Estimates for ideal, clean interfaces

ML-r2SCAN+rVV10 gives the CrB-structured VB(101)–Sr(001) interface (remark: this method has passed no lab check, and failed one on pairs that react) an interfacial cleavage energy of 1.95 J/m2.
ML-r2SCAN+rVV10 gives Al(001) on Ga2O3(11−20) (corundum structure) (remark: this method failed a lab check: a work of adhesion's change between two substrates) an interfacial cleavage energy of 2.23 J/m2.
ML-r2SCAN+rVV10 predicts that P3221 SiO2(10-10) on P-3m1 BaMg2Sb2(0001) has a work of separation (WoS) of 2.02 J/m2.
ML-r2SCAN+rVV10 gives the MoN(101̄0)/Ge(100) interface (remark: this method failed a lab check: work of separation) a work of separation (WoS) of 2.07 J/m2.